Values estimated by a neural network for possibly hypothetical materials:

ML-r²SCAN run on Ac2O2Se (P-3m1) finished: electron band mass = 0.48 mₑ
ML-r2SCAN+rVV10 run on C3H7NiCl2BO2 (Pna2_1) finished: electron band mass = 28 mₑ
ML-r2SCAN+U run on Zn4Ga3Fe3Co2O16 (P2_1/m) finished: electron band mass = 8.1 mₑ
ML-r²SCAN run on Rb4Al3Ge3O12I (P-43n) finished: electron band mass = 0.43 mₑ
ML-r²SCAN run on ErTmS3 (P2_1/m) finished: electron band mass = 0.51 mₑ
ML-r2SCAN+rVV10 run on CaCu2SnSe3S (P1) finished: electron band mass = 0.223 mₑ
ML-r2SCAN+U run on ZnMoF5 (C2/c) finished: electron band mass = 0.68 mₑ
ML-r²SCAN run on Li2InH5 (Pnna) finished: electron band mass = 0.55 mₑ
ML-r2SCAN+U run on CsAcCoO4 (P21/m) finished: electron band mass = 25.5 mₑ
ML-r2SCAN+rVV10 run on RbPuSnCl6 (P312) finished: electron band mass = 39 mₑ
ML-r2SCAN+rVV10 run on YScSe3 (Imm2) finished: electron band mass = 0.54 mₑ
ML-r2SCAN+rVV10 run on MgH10C8O12 (P-1) finished: electron band mass = 4.5 mₑ